Estimates from a network trained on simulations for materials that may not exist

Task: estimate the ML-DFT (r2SCAN) result for monoclinic Ca2Au2Zn3 intermetallic (C2/m, No. 12).
Answer: interband imaginary permittivity ε″ at 0.75 eV 55

Task: estimate the ML-DFT (r2SCAN) result for rhombohedral Y2Ru2Zn15 intermetallic (R-3m, No. 166).
Answer: interband imaginary permittivity ε″ at 0.75 eV 78

Q: What does ML-DFT (r2SCAN) give for orthorhombic Ga2Ge2Te6Pt (Ccce, No. 68)?
A: The interband imaginary permittivity ε″ at 0.75 eV is 8.3.

Q: What does ML-DFT (r2SCAN) give for rhombohedral Zr2V3Mo intermetallic (R-3m, No. 166)?
A: The interband imaginary permittivity ε″ at 0.75 eV is 57.

Task: estimate the ML-DFT (r2SCAN) result for Ba2Ag7Ga2 (P3121).
Answer: interband imaginary permittivity ε″ at 0.75 eV 56

Q: What does ML-DFT (r2SCAN) give for orthorhombic YNiHf intermetallic (Pnma, No. 62)?
A: The interband imaginary permittivity ε″ at 0.75 eV is 35.2.

Task: estimate the ML-DFT (r2SCAN) result for hexagonal nickel aluminum silicide Ni4Al3Si4 (P-6m2, No. 187).
Answer: interband imaginary permittivity ε″ at 0.75 eV 23.9

Q: What does ML-DFT (r2SCAN) give for tetragonal barium gallium thallium germanide BaGaTlGe2 (I-4m2, No. 119)?
A: The interband imaginary permittivity ε″ at 0.75 eV is 30.3.

Task: estimate the ML-DFT (r2SCAN) result for monoclinic Tb3Cd3Ga9Fe10 intermetallic (Pm, No. 6).
Answer: interband imaginary permittivity ε″ at 0.75 eV 48.2

Task: estimate the ML-DFT (r2SCAN) result for Mg2AuRu8 (P4/mmm).
Answer: interband imaginary permittivity ε″ at 0.75 eV 82

Q: What does ML-DFT (r2SCAN) give for TeNi6Ag (P4/mmm)?
A: The interband imaginary permittivity ε″ at 0.75 eV is 74.

Q: What does ML-DFT (r2SCAN) give for cubic niobium gallium nitride Nb3Ga3N (Fd-3m, No. 227)?
A: The interband imaginary permittivity ε″ at 0.75 eV is 45.8.

Task: estimate the ML-DFT (r2SCAN) result for YRh2Zn2As (P4/mmm).
Answer: interband imaginary permittivity ε″ at 0.75 eV 35.5

Q: What does ML-r2SCAN+rVV10 give for triclinic PdNF (P-1, No. 2)?
A: The interband imaginary permittivity ε″ at 0.75 eV is 2.64.

Task: estimate the ML-DFT (r2SCAN) result for MgNp3GaSi10Ge (Cm).
Answer: interband imaginary permittivity ε″ at 0.75 eV 55

Task: estimate the ML-DFT (r2SCAN) result for trigonal Ir3SnIn9Mg21Sr2 (P31m, No. 157).
Answer: interband imaginary permittivity ε″ at 0.75 eV 60